Estimates from a network trained on simulations for materials that may not exist (not first-principles results)

We ran ML-r²SCAN with hybrid band edges on the Ge0.9B0.1O1.95/ML WSe2 insulator-semiconductor interface (remark: a learned potential made the glass; this method failed a lab check) and found that its CBM of Ge0.9B0.1O1.95 relative to WSe2 is 0.12 eV.

We ran ML-r²SCAN with hybrid band edges on amorphous AlAcO3 on 4H-SiC (remark: a learned potential made the glass; this method failed a lab check) and found that its CBM of AlAcO3 relative to 4H-SiC is 0.68 eV.

We ran ML-r²SCAN with hybrid band edges on the Si2Ta2O9/SiGe3 insulator-semiconductor interface (remark: a learned potential made the glass; this method failed a lab check) and found that its CBM of Si2Ta2O9 relative to SiGe3 is 1.70 eV.

We ran ML-r²SCAN with hybrid band edges on amorphous Si0.6Ho0.4O1.8 on GaN (remark: a learned potential made the glass; this method failed a lab check; 4f levels left out) and found that its CBM of Si0.6Ho0.4O1.8 relative to GaN is 3.05 eV.